# Machine-learning estimates for real and hypothetical materials (not first-principles results)

ML-PBEsol gives a (010) slab of RuZr$_2$O$_6$ (#31) an electron work function of 5.66 eV.
an ML model of the study of a defect (r2SCAN, against HSE06's band edges) gives interstitial Ag in Mo$_2$Zn$_3$O$_9$ (#11) (remark: further charges may be stable) a formation energy of the defect with the Fermi level at mid-gap, under growth conditions that favour it of 0.98 eV.
ML-HSE06+D3 gives Ga$_3$RbTe$_4$ (#5) a formation energy of -0.57 eV/atom.
ML-HSE06+SOC gives an AlP/Hg$_{0.4375}$Zn$_{0.5}$Mg$_{0.0625}$Se heterostructure, (001) orientation, at the in-plane lattice constant of InP (remark: this method failed a lab check) a barrier height for holes going from AlP to Hg$_{0.4375}$Zn$_{0.5}$Mg$_{0.0625}$Se of 0.00 eV.
ML-r2SCAN gives AlNOF$_4$ (#4) a static dielectric constant of 4.95.
ML-r2SCAN+rVV10 predicts that double-layer Nb$_2$CuSe$_4$ (remark: this method failed a lab check) has a reversible work of separation per unit interface area of 0.402 J/m2.
ML-G0W0 with spin-orbit coupling gives Tl$_2$KRbO$_2$ (#8) an estimated band gap of 2.43 eV.
ML-PBEsol+SOC gives PbIr$_{15}$Al$_5$Hf$_9$Ca$_5$ (#38) a room-temperature resistivity of 41.5 μΩ·cm.
ML-r2SCAN+rVV10 with HSE06 band edges gives a NaF(100) (Fm$\bar{3}$m)/Ga$_2$O$_3$(100) (C2/m) stack a barrier height for holes going from NaF to Ga$_2$O$_3$ of -1.95 eV.
ML-r2SCAN+rVV10 gives Na2Mg2BiAs (P4mm) a CBM effective mass of 0.124 m_0.
ML-HSE06 predicts that MoHfO$_4$ (#65) has an electronic dielectric constant of 5.30.
ML-r2SCAN+rVV10 with HSE06 band edges predicts that a KMgF$_3$(110) (Pm$\bar{3}$m)/SrIn$_2$O$_4$(100) (Pnma) stack has a barrier height for holes going from KMgF$_3$ to SrIn$_2$O$_4$ of -3.36 eV.